Estimates from a network trained on simulations (not calculations)

[ML-r2SCAN meta-GGA] Rh5AgSn2 (C2/m): C_abs/V of a small sphere in water (400–700 nm) = 15.4 μm²/μm³
[ML-r2SCAN meta-GGA] SrLi3La2Pd4Pt8 (P3m1): C_abs/V of a small sphere in water (400–700 nm) = 16.6 μm²/μm³
[ML-r2SCAN meta-GGA] Zr5Pb3P (P63/mcm): C_abs/V of a small sphere in water (400–700 nm) = 12.9 μm²/μm³
[ML-r²SCAN+rVV10] CuTeSe3 (C2/m): C_abs/V of a small sphere in water (400–700 nm) = 12.3 μm²/μm³
[ML-r2SCAN meta-GGA] In2BiP (I-42d): C_abs/V of a small sphere in water (400–700 nm) = 10.2 μm²/μm³
[ML-r2SCAN meta-GGA] Zr7Rh3 (P63mc): C_abs/V of a small sphere in water (400–700 nm) = 14.3 μm²/μm³
[ML-r2SCAN meta-GGA] MoAuSi (Ima2): C_abs/V of a small sphere in water (400–700 nm) = 10.4 μm²/μm³
[ML-r2SCAN meta-GGA] Sr2CaCo4Sn3 (P-4m2): C_abs/V of a small sphere in water (400–700 nm) = 21.4 μm²/μm³
[ML-r2SCAN meta-GGA] Cs2Mn2HgPt2Au (Cmcm): C_abs/V of a small sphere in water (400–700 nm) = 16.9 μm²/μm³
[ML-r2SCAN meta-GGA] LaGeIrAl2 (P4/nmm): C_abs/V of a small sphere in water (400–700 nm) = 15.2 μm²/μm³
[ML-r2SCAN meta-GGA] SrCu5As2 (Immm): C_abs/V of a small sphere in water (400–700 nm) = 15.8 μm²/μm³
[ML-r2SCAN meta-GGA] CaPdPtIn2 (P4/nmm): C_abs/V of a small sphere in water (400–700 nm) = 30.4 μm²/μm³
[ML-r2SCAN meta-GGA] YAl2Ge7 (I4/mmm): C_abs/V of a small sphere in water (400–700 nm) = 8.90 μm²/μm³
[ML-r2SCAN meta-GGA] ordered SrAl0.75Ga0.25 (Pmm2): C_abs/V of a small sphere in water (400–700 nm) = 25.1 μm²/μm³
[ML-r2SCAN meta-GGA] La14Lu14Mg7Co3Ni5 (Imm2): C_abs/V of a small sphere in water (400–700 nm) = 19.0 μm²/μm³
[ML-r²SCAN+rVV10] SnBiSb2 (R-3m): C_abs/V of a small sphere in water (400–700 nm) = 3.76 μm²/μm³
[ML-r2SCAN meta-GGA] YNiSn3 (Cmmm): C_abs/V of a small sphere in water (400–700 nm) = 13.3 μm²/μm³
[ML-r2SCAN meta-GGA] LaMnPt (P-62m): C_abs/V of a small sphere in water (400–700 nm) = 18.4 μm²/μm³
[ML-r2SCAN meta-GGA] VTiSC (P-3m1): C_abs/V of a small sphere in water (400–700 nm) = 16.6 μm²/μm³
[ML-r2SCAN meta-GGA] Al2CoMg8 (P4/mmm): C_abs/V of a small sphere in water (400–700 nm) = 9.5 μm²/μm³
[ML-r2SCAN meta-GGA] Hf2MoCu (P-62c): C_abs/V of a small sphere in water (400–700 nm) = 12.7 μm²/μm³
[ML-r2SCAN meta-GGA] YIn2 (Immm): C_abs/V of a small sphere in water (400–700 nm) = 12.6 μm²/μm³
[ML-r2SCAN meta-GGA] Mn2Cu4SnAu12 (P2/c): C_abs/V of a small sphere in water (400–700 nm) = 21.5 μm²/μm³
[ML-r2SCAN meta-GGA] La3Ir (Pnma): C_abs/V of a small sphere in water (400–700 nm) = 19.7 μm²/μm³